Estimates only: a machine-learned model predicted what each named method would give, and no value below is a calculation or measurement. Some random noise has been added.

For the stepwise interstitial binding energy of a cluster of four Mg substituted next to a vacancy in diamond cubic Si with one C atom in an interstitial position attached (remark: all defects neutral), estimated HSE06 hybrid DFT yields 1.8 eV.
For P incorporated on the Si sublattice next to O in an interstitial position in zincblende SiGe (ordered alloy), the complex binding energy (neutral pair from neutral constituents, positive = bound) at the estimated HSE06 hybrid DFT level of theory is 0.83 eV.
For the Ni–Mg complex (Ni$_{\mathrm{i}}$–Mg$_{\mathrm{Ge}}$) in α-Ge, estimated HSE06 hybrid DFT gives the binding energy of the complex for neutral pair from neutral constituents (energy released on pairing) as 1.4 eV.
If estimated HSE06 hybrid DFT is used for the complex formed when the Fe_i defect joins a dopant-vacancy complex of composition Sb4V in Ge, the resulting incremental binding energy (separate cluster and interstitial minus the combined complex, all neutral) is 2.3 eV.
System: the defect in diamond-cubic Ge (Fd-3m) made by adding the Ru interstitial to the dopant-decorated vacancy Si4V (remark: all defects neutral); functional: estimated HSE06 hybrid DFT; interstitial trapping energy: about 4.9 eV.
What does estimated HSE06 hybrid DFT give for the interstitial-to-cluster binding energy of a vacancy decorated with three Ga on adjacent substitutional sites in Ge (germanium) after capturing an extra H atom between lattice sites (remark: all defects neutral)? 2.63 eV.
With exchange and correlation described by estimated HSE06 hybrid DFT, the Eb for neutral defects (positive = bound) for the complex formed by substitutional barium and the platinum interstitial in Ge is 2.2 eV.
For an extra Hf atom between lattice sites held at a single SV defect in Si, we find the estimated HSE06 hybrid DFT interstitial detachment energy (cost of moving the added interstitial far from the cluster, all species neutral) to be about 3.2 eV.
The incremental interstitial binding energy obtained with estimated HSE06 hybrid DFT for an extra Cr atom between lattice sites bound to the vacancy-centred B3V cluster in Ge (remark: all defects neutral) is 4.0 eV.
What does estimated HSE06 hybrid DFT give for the E_bind (neutral defects, > 0 is attractive) of Sb on Si's site next to Se on Si's site in diamond cubic Si (Fd-3m)? about 0.48 eV.
For Na at a substitutional site next to interstitial Ru in diamond-cubic germanium, the estimated HSE06 hybrid DFT binding energy Eb (> 0 is attractive) for neutral pair from neutral constituents is 2.4 eV.
For the defect in silicon-I made by adding W at an interstitial site to a dopant-vacancy complex of composition Mg3V, we find the estimated HSE06 hybrid DFT capture energy (drop in energy on adding one neutral interstitial to the neutral cluster) to be 1.65 eV.
For a defect pair of the F interstitial and a Fe atom occupying a Ge lattice site in zinc-blende SiGe (long-range-ordered alloy), the estimated HSE06 hybrid DFT binding energy (positive if they attract) (between neutral defects) is 0.89 eV.
Within estimated HSE06 hybrid DFT, the full dissociation energy (cost of separating the cluster into a vacancy and individual dopants, all neutral) for the dopant-decorated vacancy BBe2V in α-germanium comes to about 1.2 eV.
For the vacancy-dopant cluster Sb3V in silicon after capturing the Nb_i defect, estimated HSE06 hybrid DFT gives the sequential binding energy (energy with which the preformed neutral cluster holds one further neutral interstitial) as 1.7 eV.
With estimated HSE06 hybrid DFT, the pair binding energy (neutral pair from neutral constituents, energy cost of separating the pair) for the sodium–tantalum complex (Na_i–Ta_i) in diamond cubic silicon is 1.10 eV.
This section concerns the complex formed when an extra Ta atom between lattice sites joins the C4V complex in diamond-cubic Ge (Fd-3m), whose trap binding energy (last interstitial only, all species neutral, positive if trapped) in estimated HSE06 hybrid DFT is 5.7 eV.
The trapping energy (energy released when the neutral cluster binds one more neutral interstitial) obtained with estimated HSE06 hybrid DFT for the Na_i defect trapped by a vacancy with three In on neighbouring lattice sites in diamond cubic Si is 1.5 eV.
